Zr(CO3)2 (Pa-3, cubic); ML-r²SCAN+rVV10; estimated band gap Eg 4.35 eV
In0.0625Al0.1875Ga0.75As0.1875Sb0.8125/MgSe heterostructure on InP(001); ML-HSE06 + spin-orbit coupling (remark: this method failed a lab check); valence-band edge of In0.0625Al0.1875Ga0.75As0.1875Sb0.8125 above that of MgSe 2.50 eV
La3VO7 (I222, orthorhombic), (1 0 0) facet; ML-RPBE; H adsorption energy (RPBE) -0.54 eV
V6W2Al (C2/m, monoclinic), (0 0 1) facet; ML-r2SCAN; WF 4.28 eV
Ba3Cu3Ge20 (Pm-3n, cubic); ML-r2SCAN; G 35.8 GPa
ordered Na1.5Li0.5ZrS3 (C2/m, monoclinic), Sb dopant on a Zr site; an ML model of the study of a defect (r²SCAN, against HSE06's band edges, with one trapped carrier's self-interaction removed) (remark: further charges may be stable); energy of formation of the defect with the Fermi energy at the gap centre, in the growth limit that favours it 0.33 eV
SrLaTcN4 (P2_1/m, monoclinic); ML-r2SCAN; effective mass of electrons 1.45 m0
Ag2ZnSnTe2Se2 (Ima2, orthorhombic); ML-r2SCAN; estimated band gap Eg 0.00 eV
Ge0.3125Si0.6875/Ge0.9375Si0.0625 heterostructure on Ge(001); ML-HSE06 + spin-orbit coupling (remark: this method failed a lab check); valence-band edge of Si0.6875Ge0.3125 above that of Si0.0625Ge0.9375 -0.34 eV
crystalline W3TiC4 on a-ZrO2; ML-r2SCAN (remark: a learned potential made the glass); unrelaxed work of separation 1.69 J/m²
TmHf5HgSe3 (P-3, trigonal); ML-r²SCAN+rVV10; ωp 2.64 eV
Rh(001) on Sr2TiO4(001) (K2NiF4 structure); ML-r²SCAN+rVV10 (remark: this method failed a lab check); work of interfacial separation per unit area 1.35 J/m²
BeS(110) (F-43m)/PbS(110) (Fm-3m) heterointerface; ML-r²SCAN+rVV10 with HSE06 band edges; valence-band edge of BeS above that of PbS -1.53 eV
KNa2GaO3 (Pnma); ML-r²SCANh; estimated band gap Eg 4.28 eV
HfNi2Si2–Ge(111) interface; ML-r²SCAN with HSE06 band edges (remark: this method failed a lab check); Schottky barrier to the conduction band 0.61 eV
Zn5Ni8GeB (R3, rhombohedral), (0001) facet; ML-r2SCAN; WF 4.76 eV
ordered Mg0.25Zn0.75Se (I-42m, tetragonal), Pm dopant on a Zn site, at the allowed chemical potentials that minimize its formation energy; ML-r²SCAN with HSE06 band edges (remark: further charges may be stable); ΔHf (EF = E_VBM + Eg/2) 1.08 eV
amorphous P0.58Zn0.42Ox; ML-r²SCAN+rVV10 (remark: a learned potential made the glass); energy of formation from the elements -2.22 eV atom⁻¹
amorphous In66Sn25Hf9 oxide; ML-r²SCAN+rVV10 (remark: a learned potential made the glass); energy of formation from the elements -1.97 eV atom⁻¹
CH6O8As2Pu (P2_1/c, monoclinic); ML-r²SCAN+rVV10; effective mass of electrons 36 m0
amorphous Si11Ge6Se83; ML-r²SCAN+rVV10 (remark: a learned potential made the glass); volumetric mass density 3.90 g/cm³
β-Hf, Mn at infinite dilution; ML-r2SCAN; heat of solution ΔH_sol from the pure element 0.34 eV
Hf5Ga5Si2 (Cmmm, orthorhombic), (0 1 0) facet; ML-r2SCAN; WF 4.24 eV
largely disordered La on a-HfSiO4; ML-r2SCAN (remark: a learned potential made the glass; this method failed a lab check); metal gate effective work function 3.65 eV
Ca5YTe6 (C2/m, monoclinic); ML-r²SCAN+rVV10; ΔHf -1.85 eV atom⁻¹
Li2Al3AsS4 (I-4m2, tetragonal), Ni dopant on a Li site; ML-r²SCAN+rVV10 with HSE06 band edges (remark: further charges may be stable); trap level Et − Ev (+1/0) 1.28 eV
NbTe2–Si(111) interface; ML-r²SCAN with HSE06 band edges (remark: this method failed a lab check); Schottky barrier to the conduction band 0.39 eV
TiPd4Rh4Se13 (P4/mmm, tetragonal); ML-r2SCAN; ΔHf -0.52 eV atom⁻¹
ZnSnO3 (R3c), F on O's site; ML-HSE06 (remark: further charges may be stable); trap level Et − Ev (0/−1) 3.48 eV
Y2Zr7CdP14Ru7 (P6_3/mmc, hexagonal), neutral Zr monovacancy, zirconium chemical potential at its upper limit; ML-r2SCAN; energy of formation 3.70 eV
Fm-3m TaC(100) on P2/c Lu2WO6(100); ML-r²SCAN+rVV10 (remark: this method failed a lab check); interface separation energy 1.27 J/m²
ZnGa2Te4(100) (I-4)/Si(100) (Fd-3m) heterointerface, lattice match 2; ML-r²SCAN+rVV10 with HSE06 band edges; valence-band edge of ZnGa2Te4 above that of Si 0.00 eV